Surrogate-model predictions

Task: estimate the ML-predicted r²SCAN+rVV10 result for the AgMg(110)/pseudobrookite-structured Ta<sub>3</sub>N<sub>5</sub>(011) interface (remark: this method failed its lab check).
Answer: ideal work of separation 1.1 J/m²